Machine-learning estimates, not calculations

P4/mmm CoPt(100) on P6/mmm YGa2(10-11) by ML-r2SCAN+rVV10 => work of separation per unit area 3.5 J m-2
Pnma GdAlO3(110) on P63/mmc LiNbO2(0001) by ML-r2SCAN+rVV10 => work of separation per unit area 1.7 J m-2
Ca(111)/orthorhombic perovskite-type LaInO$_{3}$(010) by ML-r2SCAN+rVV10 (remark: this method failed a lab check: a work of adhesion's change between two substrates) => interface separation energy 3.5 J m-2
P2/c MgWO4(010) on C2/m In2Ge2O7(010) by ML-r2SCAN+rVV10 => work of separation per unit area 0.7 J m-2